{"formula": "InCrF6", "sg": "R-3, no. 148", "xc": "ML-r2SCAN+U", "universal anisotropic index": 4}
{"formula": "Cu2PdS4", "sg": "Fd-3m", "xc": "ML-r2SCAN meta-GGA", "universal anisotropic index": 0.4}